Estimates from a network trained on simulations (not calculations)

With ML-r²SCAN, we obtain for GaCrVN (space group P$\bar{3}$m1) an interband contribution to ε$_2$ at 1 eV of 35.

Calculations on Y3InSn2Pd5 (space group I4mm) with ML-r²SCAN yield an interband contribution to ε$_2$ at 1 eV of 30.